Surrogate-model predictions

According to ML-predicted HSE06, an interstitial lithium atom adjacent to an arsenic-on-gallium antisite defect in zincblende gallium arsenide (remark: shallow levels aren't counted) has a (+3/+2) CTL below the CBM of 1.27 eV.
At the ML-estimated HSE06 level, a strontium substitutional on aluminum adjacent to a silver substitutional on aluminum in α-alumina (remark: shallow levels aren't counted) shows a (+1/0) CTL below the CBM of 7.22 eV.
According to ML-predicted HSE06, a scandium substitutional on magnesium adjacent to a sulfur substitutional on oxygen in rocksalt magnesium oxide (remark: shallow levels aren't counted) has a (0/-1) CTL below the CBM of 0.23 eV.
According to ML-predicted HSE06, a scandium substitutional on silicon adjacent to a chlorine substitutional on carbon in 4H-silicon carbide (P63mc, no. 186) (remark: shallow levels aren't counted) has a (-1/-2) CTL below the CBM of 0.03 eV.
At the estimated HSE06 level, an interstitial nickel atom adjacent to a tin substitutional on lanthanum in hexagonal lanthanum oxide (remark: shallow levels aren't counted) shows a (+3/+2) CTL below the CBM of 3.16 eV.
According to ML-HSE06, a vacant zinc site adjacent to a germanium substitutional on zinc in B4 zinc oxide (remark: shallow levels aren't counted) has a (+1/0) CTL below the CBM of 2.09 eV.
According to ML-estimated HSE06, Ge on In's site next to O on P's site in zinc-blende InP (F-43m) (remark: shallow levels aren't counted) has a (+2/+1) CTL below the CBM of 0.67 eV.
According to surrogate HSE06, an interstitial potassium atom adjacent to a titanium substitutional on germanium in α-quartz germanium dioxide (remark: shallow levels aren't counted) has a (+1/-1) CTL below the CBM of 0.68 eV.
According to ML-estimated HSE06, a vacant zirconium site adjacent to a strontium substitutional on hafnium in HZO (Pc, no. 7) (modeled as an ordered alloy) (remark: shallow levels aren't counted) has a (-2/-4) CTL below the CBM of 3.51 eV.
According to ML-predicted HSE06, an aluminum substitutional on scandium adjacent to a silver substitutional on scandium in bixbyite scandium oxide (remark: shallow levels aren't counted) has a (-1/-2) CTL below the CBM of 3.65 eV.
At the ML-predicted HSE06 level, In on Si's site next to Se on O's site in Si2N2O (Cmc21) (remark: shallow levels aren't counted) shows a (0/-1) CTL below the CBM of 4.37 eV.
At the ML-predicted HSE06 level, an interstitial lithium atom adjacent to a tungsten substitutional on hafnium in ferroelectric orthorhombic hafnium oxide (remark: shallow levels aren't counted) shows a (-2/-3) CTL below the CBM of 0.99 eV.
At the ML-estimated HSE06 level, an interstitial vanadium atom adjacent to an interstitial nitrogen atom in zincblende SiGe (F-43m, no. 216) (modeled as an ordered alloy) (remark: shallow levels aren't counted) shows a (+1/0) CTL below the CBM of 0.61 eV.
According to surrogate HSE06, an interstitial potassium atom adjacent to an interstitial carbon atom in diamond cubic silicon (remark: shallow levels aren't counted) has a (+1/0) CTL below the CBM of 0.49 eV.
At the surrogate HSE06 level, a molybdenum substitutional on titanium adjacent to an aluminum substitutional on titanium in rutile (titanium dioxide) (remark: shallow levels aren't counted) shows a (+3/+1) CTL below the CBM of 3.13 eV.
According to ML-HSE06, Ga on O's site next to interstitial Na in α-quartz SiO2 (P3221) (remark: shallow levels aren't counted) has a (+3/+2) CTL below the CBM of 6.41 eV.
According to estimated HSE06, an interstitial fluorine atom adjacent to a hafnium substitutional on gallium in hexagonal gallium nitride (remark: shallow levels aren't counted) has a (+1/0) CTL below the CBM of 2.97 eV.
According to ML-HSE06, a tellurium substitutional on antimony adjacent to a tin substitutional on gallium in cubic gallium antimonide (remark: shallow levels aren't counted) has a (+2/0) CTL below the CBM of 0.23 eV.
According to ML-HSE06, Zr on Ca's site next to interstitial H in CaF2 (Fm-3m) (remark: shallow levels aren't counted) has a (+3/+1) CTL below the CBM of 5.02 eV.
At the ML-HSE06 level, La on C's site next to Sn on C's site in C (Fd-3m) (remark: shallow levels aren't counted) shows a (+2/+1) CTL below the CBM of 4.87 eV.
At the ML-estimated HSE06 level, a calcium substitutional on boron adjacent to a carbon substitutional on nitrogen in h-boron nitride (remark: shallow levels aren't counted) shows a (+2/+1) CTL below the CBM of 4.99 eV.
According to ML-HSE06, substitutional tellurium adjacent to substitutional platinum in diamond-cubic germanium (remark: shallow levels aren't counted) has a (+1/0) CTL below the CBM of 0.54 eV.
According to surrogate HSE06, a phosphorus substitutional on tin adjacent to a boron substitutional on tin in cassiterite (tin dioxide) (remark: shallow levels aren't counted) has a (+1/0) CTL below the CBM of 1.95 eV.
At the ML-estimated HSE06 level, Mo on Ga's site next to a vacancy of Ga in β-Ga2O3 (C2/m) (remark: shallow levels aren't counted) shows a (+1/0) CTL below the CBM of 2.96 eV.